However they are worded, all statements below give machine-learned estimates of the named method's results, not calculations or measurements. Some random noise has been added.

Next is VSi-terminated V3Si (001) (A15 type) covered first with H at 5.7 atoms per nm² and then with Cu (001) (remark: not checked against measurements), where surrogate DFT-r2SCAN puts the relaxed work of separation (impurity left on the energetically preferred surface) at about 2.4 J m-2.
Based on surrogate DFT-HSE06, the binding energy (positive if they attract) (between neutral defects) for an interstitial iron atom neighboring a nitrogen substitutional on silicon in zinc-blende SiGe (an ordered alloy) is estimated at about 2.2 eV.
The value we adopt for the surrogate DFT-HSE06 binding energy (positive if they attract) (between neutral defects) of Au on Zn's site next to Fe on Zn's site in ZnTe (F-43m) is 1.6 eV.
With exchange and correlation described by surrogate DFT-r2SCAN, the energy of segregation (dopant at the optimal interface site minus dopant in the semiconductor) for an interface between V3Si and SiGe (001) containing the Al-on-Si substitution (remark: an idealized interface) is -1.24 eV.
If surrogate DFT-HSE06 is used for a Si<sub>Ge</sub>-Au<sub>i</sub> pair in diamond-cubic germanium (Fd-3m), the resulting pairing energy (positive = bound) for neutral pair from neutral constituents is 0.23 eV.
Here the binding energy (positive if they attract) (between neutral defects) for the phosphorus–arsenic complex (P_Ge–As_Ge) in zincblende SiGe (F-43m, ordered mixed crystal) is given by surrogate DFT-HSE06 as 0.6 eV.
The surrogate r²SCAN+rVV10 value of the relaxed film-substrate work of separation for a film of W (110) on LaAlO3 (11-20) (rhombohedral perovskite type) with 8.7e14 atoms/cm² of O at the interface (remark: this method failed a lab check: a work of adhesion's change between two substrates) is 1.98 J m-2.
Our surrogate DFT-r2SCAN estimate of the work of separation (relaxed, with the impurity staying on whichever surface gives the lower energy) for the Ru (0001)-on-Ni2B (101) (CuAl2 type) interface carrying C at an areal density of 13.4 nm^-2 (remark: not checked against measurements) is 3.39 J m-2.
In the surrogate DFT-HSE06 description of Sr on Si's site next to interstitial Ag in diamond cubic Si (Fd-3m), the binding energy (positive if they attract) (between neutral defects) is 2.48 eV.
Property: binding energy (positive if bound) for neutral defects; system: the Mn_Si–Pdᵢ pair in zircon-type HfO₄Si; surrogate DFT-HSE06 value: 5.1 eV.
In the case of the Co (0001)/Mo2C (101) (ζ-Fe2N type) boundary decorated with 11.8 atoms of Al per square nanometre (remark: this method has passed no lab check, and failed one on pairs that react), the impurity-modified work of separation from surrogate r²SCAN+rVV10 is about 3.2 J m-2.
For the interfacial work of separation (both surfaces relaxed, impurity retained by the one that binds it more strongly) of Ni (111) bonded to SnO2 (100) (rutile type) with 5.8 O atoms per square nanometre in between (remark: not checked against measurements), surrogate DFT-r2SCAN yields 0.69 J m-2.
Our surrogate DFT-HSE06 estimate of the binding energy E$_b$ (positive if bound) for neutral defects for a pair made of substitutional manganese on the germanium site and substitutional strontium on the silicon site in zinc-blende SiGe (F-43m, #216, compositionally ordered alloy) is 2.1 eV.
[surrogate DFT-r2SCAN] The segregation energy (final minus initial energy as the dopant leaves the semiconductor interior for the best interface site) for an interface between Gd and Si (001) containing substitutional Te (remark: an idealized interface) is -3.5 eV.
Note that the surrogate DFT-r2SCAN bulk-to-interface transfer energy (dopant energy at the best interface site minus that in the semiconductor) for the Be_Si substitutional defect in the interfacial region of Rh (fcc)/Si (111) (remark: an idealized interface) is -1.95 eV.
Using surrogate DFT-r2SCAN, we find that the work of separation (relaxed separated slabs minus the joined interface, per unit area, with the impurity on its preferred side) for the interface between Rh (111) and LaAlO3 (10-14) (rhombohedral perovskite type) containing 2.5e14 C atoms per square centimetre (remark: not checked against measurements) is about 0.99 J m-2.
Within the surrogate DFT-HSE06 approximation, the complex binding energy for neutral defects (energy cost of separating the pair) for Si on Ga's site next to interstitial Ta in CuAu-I ordered InGaAs2 (P-4m2, an ordered alloy) takes the value 0.3 eV.
Going by surrogate DFT-r2SCAN, the relaxed adhesion energy (work per area to split the interface, minimized over which surface keeps the impurity) for Au (001) deposited over 2.4 atoms of Mg per square nanometre on Ni2B (112) (CuAl2 type) (remark: not checked against measurements) should be about 2.29 J m-2.
